# Predictions of a model fitted to DFT for materials that may not exist

[ML-r²SCAN+rVV10] CuAu(101) on Sn-ended SrSnO3(010) (orthorhombic perovskite structure) (remark: this method failed a lab check): work of separation = 1.4 J/m²
[ML-DFT-r2SCAN] ZnLaSi (P-62m), interchange of one Si atom and one Zn atom, charge: 0: energy to exchange two nearby atoms = 0.6 eV
[ML-r²SCAN+rVV10 with HSE06 band edges] Pt3Sn(111) on Sb2O3(100) (valentinite structure): electron barrier = 1.5 eV
[ML-DFT-HSE06] NbInCl3F3 (I4/mmm), (001) surface, from the bulk band edges: ionization potential = 7.3 eV
[ML-DFT-r2SCAN] Ga2SnBa (R-3m): plasma frequency = 2.9 eV
[ML-DFT-r2SCAN] Ir5In5V6Ta6Zr (P-6m2): shear modulus = 79 GPa
[ML-DFT-r2SCAN] C19H12O2S (P-1) (remark: without LO-TO splitting): top optical phonon = 3136 cm⁻¹
[ML-DFT-r2SCAN] MnTiHf2 (C2/m): energy of formation = 0.0 eV per atom
[ML-DFT-HSE06] WInOCl2 (P4/mmm): predicted band gap = 0.4 eV
[ML-DFT-r2SCAN] InCoNi2 (P4/mmm): shear modulus = 64 GPa
[ML-DFT-r2SCAN] Rh9TiCu2 (P4/mmm): predicted band gap = 0.0 eV
[ML-DFT-r2SCAN] amorphous Ge56Sc39Si5 oxide (remark: a learned potential made the glass): static dielectric constant = 11
[ML-r²SCAN with HSE06 band edges] M-terbium orthotantalate, tungsten substitutional on tantalum, in the growth that favours it most (remark: further charges may be stable): formation energy with Fermi level in mid gap = -0.4 eV
[ML-r²SCAN+rVV10] CdHg2TeSe2 (Cmc2_1): plasma frequency = 0.7 eV
[ML-HSE06+SOC] Ga0.6875Al0.3125P–Al0.6875In0.3125P heterointerface, (001) orientation, at the in-plane lattice constant of Al0.75Ga0.25P (remark: this method failed a lab check): hole barrier from the first layer into the second = 0.1 eV
[ML-r²SCAN+rVV10] Ru(0001)–ML TiS3 interface: unrelaxed work of separation = 3.0 J/m²
[ML-DFT-r2SCAN] Be2Ba8GeSi5B4O28 (P-4) (remark: without LO-TO splitting): top optical phonon = 1179 cm⁻¹
[ML-DFT-r2SCAN] W2IrBa3O11 (P-3): mean linear thermal expansion at 300 K = 11 ppm/K
[ML-r²SCAN and HSE06] RbSbO2 (P3121): static permittivity = 8
[ML-r²SCAN+rVV10] tetragonal MoO2(100) covered by orthorhombic LaScO3(001), coincidence cell 2 (remark: this method failed a lab check): work of separation = 1.9 J/m²
[ML-DFT-r2SCAN] (130)-oriented Li4CSn surface (Cmcm): surface energy = 0.6 J/m²
[ML-r²SCAN+rVV10 with HSE06 band edges] NiAl(110) coating on LaGaO3(010) (orthorhombic perovskite structure): electron barrier = 2.4 eV
[ML-r²SCAN+rVV10 with HSE06 band edges] orthorhombic perovskite YScO3(110) contacted by CsCl-type PrMg(100) (remark: this method failed a lab check; 4f levels left out): electron barrier = 1.8 eV
[ML-r²SCAN+rVV10 with HSE06 band edges] R3m InGaZnO4(11-20) on I-42d CuGaS2(110): valence offset (film less substrate) = -1.9 eV